## AuVS4 (P-1), N on S's site
ML-r2SCAN+rVV10 with HSE06 band edges results
remark: further charges may be stable
trap level Et − Ev (0/-): 0.76 eV

## trigonal CaPa₂S₆ (P3̄1m, trigonal), sulfur-on-calcium antisite defect (SCa)
ML-hybrid DFT (HSE06) results
remark: further charges may be stable
trap level Et − Ev (0/-): 1.66 eV

## rhombohedral magnesium carbonate (MgCO₃) (R3̄c, rhombohedral), interstitial hydrogen (Hᵢ)
ML-r2SCAN with HSE06 band edges results
remark: further charges may be stable
trap level Et − Ev (0/-): 4.45 eV

## orthorhombic CaBi₂Ta₂Te₉ (Cmc2₁, orthorhombic), vacancy on the tantalum sublattice (VTa)
ML-hybrid DFT (HSE06) results
remark: further charges may be stable
trap level Et − Ev (0/-): 0.30 eV

## rhombohedral CdC₂O₂N₂ (R3c, rhombohedral), vacancy on the nitrogen sublattice (VN)
ML-hybrid DFT (HSE06) results
remark: further charges may be stable
trap level Et − Ev (0/-): 3.72 eV

## cubic Bi₃Al₅O₁₂ (Ia3̄d, cubic), nitrogen incorporated on the oxygen sublattice (NO)
ML-hybrid DFT (HSE06) results
remark: further charges may be stable
trap level Et − Ev (0/-): 0.93 eV

## monoclinic Mg₅CdO₆ (C2/m, monoclinic), nitrogen incorporated on the oxygen sublattice (NO)
ML-hybrid DFT (HSE06) results
remark: further charges may be stable
trap level Et − Ev (0/-): 1.73 eV

## orthorhombic Sr₅Ga₂As₆ (Pbam, orthorhombic), vacancy on the arsenic sublattice (VAs)
ML-DD-RSH-CAM results
remark: further charges may be stable
trap level Et − Ev (0/-): 0.54 eV

## rhombohedral copper scandium oxide (CuScO₂) (R3̄m, rhombohedral), interstitial hydrogen (Hᵢ)
ML-hybrid DFT (HSE06) results
remark: further charges may be stable
trap level Et − Ev (0/-): 2.08 eV

## tetragonal MgGeSb₂ (I4̄2d, tetragonal), carbon incorporated on the antimony sublattice (CSb)
ML-r2SCAN+rVV10 with HSE06 band edges results
remark: further charges may be stable
trap level Et − Ev (0/-): 0.00 eV

## tetragonal CuGa₂AsTe₂ (I4̄m2, tetragonal), carbon incorporated on the arsenic sublattice (CAs)
ML-r2SCAN+rVV10 with HSE06 band edges results
remark: further charges may be stable
trap level Et − Ev (0/-): 0.02 eV

## hexagonal calcia (CaO) (P6₃mc, hexagonal), copper incorporated on the calcium sublattice (CuCa)
ML-hybrid DFT (HSE06) results
remark: further charges may be stable
trap level Et − Ev (0/-): 2.58 eV

## tetragonal BaHfN₂ (P4/nmm, tetragonal), tantalum incorporated on the hafnium sublattice (TaHf)
ML-hybrid DFT (HSE06) results
remark: further charges may be stable
trap level Et − Ev (0/-): 2.67 eV

## trigonal bismuth(III) iodide (BiI₃) (P3̄1m, trigonal), selenium incorporated on the iodine sublattice (SeI)
ML-r2SCAN+rVV10 with HSE06 band edges results
remark: further charges may be stable
trap level Et − Ev (0/-): 0.91 eV

## trigonal Sr₃Fe₃SbSi₂O₁₄ (P321, trigonal), manganese incorporated on the iron sublattice (MnFe)
ML-hybrid DFT (HSE06) results
remark: further charges may be stable
trap level Et − Ev (0/-): 2.86 eV

## monoclinic Ba₂Mn₃(SeO₃)₆ (P2₁/c, monoclinic), nitrogen incorporated on the oxygen sublattice (NO)
ML-hybrid DFT (HSE06) results
remark: further charges may be stable
trap level Et − Ev (0/-): 1.64 eV